Neural-network predictions (not calculations).

According to ML-r2SCAN+rVV10, a cubic BAs(110)/orthorhombic SrSi$_6$N$_8$(100) stack (remark: this method failed a lab check) has a work of separation of 2.14 J/m². According to ML-r2SCAN with hybrid band edges, the Al$_{0.8}$Ba$_{0.2}$O$_{1.4}$/single-layer MoS$_2$ interface (remark: a learned potential made the glass; this method failed a lab check) has an electron barrier of 3.05 eV. According to ML-r2SCAN with HSE06's shift, amorphous Al77Cr18Ge5 oxide (remark: a learned potential made the glass; this method failed a lab check) has a predicted Tauc gap of 3.88 eV. At the ML-r2SCAN+rVV10 with HSE06 band edges level, single-layer WSe$_2$ on a VTe$_2$ electrode (remark: this method failed a lab check) shows an electron barrier of 1.30 eV.